These calculated values have been blurred a little, so none is exact.

The approximate HSE06 value of the segregation energy (from the interior of GaAs) for an interstitial copper atom at the interface of Al0.5Ga0.5As grown on (001)-oriented GaAs (1.56×10¹⁴ per cm²) is about -0.2 eV.
Approximate r2SCAN segregation energy (from the interior of Ge) for sulfur replacing germanium or silicon at the interface of Si0.5Ge0.5 grown on (001)-oriented germanium (0.78×10¹⁴ per cm²) (remark: the alloy is an ordered stand-in): about -0.2 eV.
Result for substitutional Fe on the Al, Ga or In site at the In0.5Al0.5As/In0.5Ga0.5As(001) heterointerface (1.44×10¹⁴ per cm²), approximate r2SCAN level, segregation energy (from the interior of In0.5Ga0.5As): about -0.03 eV.
For indium occupying Ge or Si lattice sites at the interface of Si0.5Ge0.5 on (001)-oriented silicon (1.69×10¹⁴ per cm²) (remark: the alloy is an ordered stand-in), the segregation energy (from the interior of Si) at the approximate r2SCAN level of theory is -0.29 eV.
For the segregation energy (from the interior of Si0.5Ge0.5) of gallium occupying Ge or Si lattice sites at the interface of Si0.5Ge0.5 on (001)-oriented silicon (1.69×10¹⁴ per cm²) (remark: the alloy is an ordered stand-in), approximate HSE06 yields about 0.01 eV.
When Sc_Al or Sc_Ga at the AlAs/GaAs(001) interface (0.78×10¹⁴ per cm²) is treated with approximate r2SCAN, the segregation energy (from the interior of AlAs) is about -0.02 eV.
Approximate r2SCAN predicts the segregation energy (from the interior of GaAs) for an interstitial fluorine atom at the interface of Al0.25Ga0.75As grown on (001)-oriented GaAs (1.56×10¹⁴ per cm²) to be about -0.59 eV.
With exchange and correlation described by approximate r2SCAN, the segregation energy (from the interior of In0.5Al0.5P) for substitutional Mg on the Al, Ga or In site at the In0.5Al0.5P/In0.5Ga0.5P(001) heterointerface (1.55×10¹⁴ per cm²) is -0.11 eV.
The approximate HSE06 result for the segregation energy (from the interior of GaAs) of Si_Al or Si_Ga at the AlAs/GaAs(001) interface (1.56×10¹⁴ per cm²) is 0.0 eV.
Here the segregation energy (from the interior of In0.5Al0.5P) for Sb in place of P at the interface of In0.5Al0.5P on In0.5Ga0.5P(001) (0.78×10¹⁴ per cm²) is given by approximate r2SCAN as about -0.24 eV.
In this work, the segregation energy (from the interior of GaN) for Cu as an interstitial at the interface of In0.25Ga0.75N on GaN(0001) (2.85×10¹⁴ per cm²) at the approximate HSE06 level is -0.5 eV.
If approximate r2SCAN is used for an interstitial copper atom at the interface of In0.5Al0.5P grown on (001)-oriented In0.5Ga0.5P (0.78×10¹⁴ per cm²), the resulting segregation energy (from the interior of In0.5Ga0.5P) is about -0.16 eV.
For B in place of Ge at the interface of GaAs on Ge(001) (1.55×10¹⁴ per cm²), the approximate r2SCAN segregation energy (from the interior of Ge) is about -0.04 eV.
Question: For B_Ga or B_In at the In0.25Ga0.75N/GaN(0001) interface (2.85×10¹⁴ per cm²), what is the segregation energy (from the interior of GaN) in approximate HSE06? Answer: -0.69 eV.
For the segregation energy (from the interior of Si) for Sb in place of Ge or Si at the interface of Si on Si0.75Ge0.25(001) (1.66×10¹⁴ per cm²) (remark: the alloy is an ordered stand-in), the approximate r2SCAN value is about -0.04 eV.
